Surrogate-model predictions

Compound; Space group; Case; Functional; Result
Hf0.5Zr0.5O2 in hafnia's polar orthorhombic form, with Hf and Zr in alternate (001) planes; -; W_Hf-V_Hf complex; ML-estimated HSE06; neutral-state association energy 4.08 eV
ZrO2; P42/nmc; +3 state of Co on interstitial sites, tetragonal; ML-predicted r2SCAN; migration barrier 2.79 eV
InGaZnO4; P2/m; Nb in place of one Ga atom beside Al at a Zn site, an ordered alloy; ML-estimated HSE06; energy released by the reaction Al_Zn(+1) + Nb_Ga(+2) → Al_Zn–Nb_Ga(+3) -0.54 eV
CaF2; Fm-3m; Ge migration by the vacancy mechanism, fluorite-type, on Ca's site, paired with a vacancy of Ca, charge -2; ML-predicted r2SCAN; migration energy 1.7 eV